Machine-learning estimates, not calculations

| Compound | Space group | Case | Functional | Remark | Result |
|---|---|---|---|---|---|
| zinc-blende ZnSe | - | F–Lu complex (FSe–LuZn) | ML-HSE | - | binding energy (positive if they attract) (F_Se(+1) + Lu_Zn(+1) → F_Se–Lu_Zn(+2)) -0.01 eV |
| monoclinic HfO2 | P21/c | Cd–Sr complex (CdHf–SrHf) | ML-HSE | - | binding energy (positive if they attract) (between neutral defects) 1.06 eV |
| wurtzite AlN | - | As–H complex (As_N–H_i) | estimated HSE | shallow levels aren't counted | transition level above valence band (+3/+2) 0.26 eV |
| 3C-GaP | - | Mg–Fe complex (Mg_Ga–Fe_i) | ML-predicted HSE | - | binding energy (positive if they attract) (Mg_Ga(-1) + Fe_i(0) → Mg_Ga–Fe_i(-1)) 0.18 eV |
| zinc-blende BAs | - | Cr interstitial migration, q=+2 | surrogate HSE | - | migration barrier 2.06 eV |
| diamond-cubic Ge | Fd-3m | B–F complex (B_Ge–F_i) | ML-HSE | shallow levels aren't counted | transition level above valence band (0/-2) 0.58 eV |
| diamond cubic Si | Fd-3m | defect pair of a Li interstitial defect and a vanadium interstitial defect | ML-HSE | - | binding energy (positive if they attract) (Li_i(+1) + vanadium_i(0) + e⁻ → Li_i–vanadium_i(0)) 0.65 eV |
| m-ZrO2 | - | Ta–Mn complex (Ta_Zr–Mn_i) | ML-HSE | - | binding energy (positive if they attract) (Ta_Zr(+1) + Mn_i(+1) → Ta_Zr–Mn_i(+2)) 0 eV |
| 3C-SiC | F-43m | Nb on C's site next to O on Si's site | surrogate HSE | shallow levels aren't counted | transition level above valence band (+3/+2) 0.01 eV |
| rhombohedral AlLaO3 | R-3c | S–Ta complex (SO–TaLa) | ML-predicted HSE | - | binding energy (positive if they attract) (S_O(0) + Ta_La(+1) → S_O–Ta_La(+1)) 0.58 eV |
| wurtzite GaN | - | Ag–N complex (Ag_Ga–N_i) | estimated HSE | shallow levels aren't counted | transition level above valence band (+1/0) 1.18 eV |
| ceria (CeO2) | - | Ti–vacancy complex (TiCe–VCe) | ML-predicted HSE | - | binding energy (positive if they attract) (Fermi level at mid-gap) 0.7 eV |
| orthorhombic YF3 | - | S interstitial migration, q=0 | ML-predicted HSE | - | migration barrier 0.68 eV |
| zinc-blende GaAs | - | Si–Sr complex (SiGa–SrGa) | ML-estimated HSE | - | binding energy (positive if they attract) (Si_Ga(+1) + Sr_Ga(-1) → Si_Ga–Sr_Ga(0)) 0.45 eV |
| Cu2O | Pn-3m | Ga–vacancy complex (GaCu–VCu) | ML-estimated HSE | - | binding energy (positive if they attract) (Ga_Cu(0) + v_Cu(-1) → Ga_Cu–v_Cu(-1)) 0.13 eV |
| theta-Al2O3 | C2/m | Si on Al's site next to Si on Al's site | ML-predicted HSE | - | binding energy (positive if they attract) (Si_Al(-1) + Si_Al(-1) → Si_Al–Si_Al(-2)) 0.24 eV |
| Si2N2O | Cmc21 | Lu on Si's site next to N on O's site | ML-estimated HSE | - | binding energy (positive if they attract) (Lu_Si(-1) + N_O(0) → Lu_Si–N_O(-1)) 0.05 eV |
| hafnon (HfSiO4) | - | Mg–Ti complex (MgHf–TiHf) | surrogate HSE | shallow levels aren't counted | transition level below conduction band (-1/-2) 6.2 eV |
| rutile SnO2 | - | vacancy-assisted diffusion of substitutional Ge on Sn sites, q=-4 | ML-HSE | - | migration barrier 2.39 eV |
| ZrHfO4 | Pc | La–W complex (LaHf–WZr), modeled as an ordered alloy | ML-predicted HSE | shallow levels aren't counted | transition level above valence band (-3/-4) 5.16 eV |
| hexagonal BN | - | Ag–Mg complex (AgB–MgB) | ML-estimated HSE | shallow levels aren't counted | transition level above valence band (-1/-2) 3.07 eV |
| β-Ga2O3 | C2/m | Ge–Co complex (Ge_Ga–Co_i) | ML-estimated HSE | - | binding energy (positive if they attract) (Fermi level at mid-gap) -0.93 eV |
| beta-Si3N4 | - | Re–H complex (Re_Si–H_i) | ML-estimated HSE | shallow levels aren't counted | transition level above valence band (+1/0) 2.22 eV |
| molybdenite (MoS2) | P63/mmc | Mg–Si complex (MgMo–SiMo) | surrogate HSE | - | binding energy (positive if they attract) (Fermi level at mid-gap) 0.44 eV |
| 2H-WS2 | P63/mmc | interstitial Mn next to interstitial Na | estimated HSE | - | binding energy (positive if they attract) (Fermi level at mid-gap) -0.25 eV |
| low quartz (SiO2) | - | B–Be complex (BSi–BeSi) | ML-HSE | shallow levels aren't counted | transition level above valence band (-1/-2) 3.55 eV |
| C-type Y2O3 | - | Hf–K complex (Hf_Y–K_i) | surrogate HSE | - | binding energy (positive if they attract) (Hf_Y(0) + K_i(+1) → Hf_Y–K_i(+1)) 0.23 eV |
| ZnGaInO4 | P2/m | defect pair of substitutional As on the O site and a vanadium interstitial defect, modeled as an ordered alloy | ML-HSE | shallow levels aren't counted | transition level below conduction band (+2/+1) 0.73 eV |
| zinc-blende ZnTe | - | vanadium interstitial migration, q=0 | estimated r²SCAN | - | migration barrier 0.97 eV |
| zinc-blende InP | - | Mn interstitial migration, q=+3 | ML-predicted r²SCAN | - | migration barrier 1.17 eV |
| A-type La2O3 | - | Hf–Lu complex (HfLa–LuLa) | ML-predicted HSE | - | binding energy (positive if they attract) (Hf_La(+1) + Lu_La(+1) → Hf_La–Lu_La(+2)) 0.2 eV |
| bixbyite In2O3 | - | Hf–N complex (Hf_In–N_i) | ML-predicted HSE | - | binding energy (positive if they attract) (Hf_In(+1) + N_i(+1) → Hf_In–N_i(+2)) -0.07 eV |